ZrSi/Ge(110) Schottky junction
functional: ML-r²SCAN with HSE06 band edges
remark: this method failed a lab check
Schottky barrier to the conduction band: 0.5 eV

NbN/Si(001) Schottky junction, with segregated Bi
functional: ML-r2SCAN meta-GGA
interfacial energy σ: 0.8 J/m^2

WRu$_3$ (P$\bar{6}$m2, hexagonal)
functional: ML-DFT (PBEsol)
electron-phonon resistivity at 300 K: 15 μΩ-cm

melt-quenched amorphous 83.7WO$_3$·16.3In$_2$O$_3$
functional: ML-r2SCAN meta-GGA
remark: a learned potential made the glass
static dielectric constant: 11

CdTe–Hg$_x$Cd$_{1-x}$Te (x = 0.625) heterointerface, pseudomorphic on CdSe$_{0.0625}$Te$_{0.9375}$(001)
functional: ML-HSE06 + spin-orbit coupling
remark: this method failed a lab check
valence band discontinuity ΔE$_v$ (positive if higher in CdTe): -0.3 eV

Ni$_2$B/AlP(110) Schottky junction
functional: ML-r²SCAN with HSE06 band edges
remark: this method failed a lab check
Schottky barrier to the conduction band: 0.7 eV

Mg$_{0.6}$Ga$_{0.4}$O$_{1.2}$–GaN interface
functional: ML-r²SCAN with hybrid band edges
remark: a learned potential made the glass; this method failed a lab check
conduction-band offset ΔE$_c$ (Mg$_{0.6}$Ga$_{0.4}$O$_{1.2}$ relative to GaN): 0.6 eV

Hf$_2$V$_3$Mo (R$\bar{3}$m, rhombohedral)
functional: ML-r2SCAN meta-GGA
free-carrier plasma frequency: 3.5 eV

TlErTe$_2$ (R$\bar{3}$m, rhombohedral)
functional: ML-HSE06 hybrid DFT
optical dielectric constant: 9

SrHfSb2 (R3m)
functional: ML-r²SCAN+rVV10
modulus of rigidity: 31 GPa

PdGe/c-BN(110) Schottky junction
functional: ML-r²SCAN with HSE06 band edges
remark: this method failed a lab check
Schottky barrier to the conduction band: 2.5 eV

Sr$_3$TeO$_6$ (strontium orthotellurate) (R$\bar{3}$, rhombohedral)
functional: ML-r2SCAN meta-GGA
static ε$_r$: 9

CaPaF$_7$ (P2$_1$/m, monoclinic), at 300 K
functional: ML-r2SCAN meta-GGA
lattice contribution to thermal conductivity in the isotopically pure limit: 1.3 W/mK

MgTlAlGeAs$_4$ (I$\bar{4}$, tetragonal), H interstitial (H$_\text{i}$)
functional: ML-HSE06 hybrid DFT
remark: further charges may be stable
donor level (+1/0) above E$_v$: 1.1 eV

Ti$_6$Pd$_{16}$Al$_7$ (Fm$\bar{3}$m, cubic)
functional: ML-DFT-LDA
bulk modulus B$_0$: 186 GPa

KCe(NH$_2$)$_4$ (C2/c, monoclinic), (71$\bar{1}$)-oriented surface, from the bulk band edges
functional: ML-r2SCAN meta-GGA
ionization potential (IP): 2.8 eV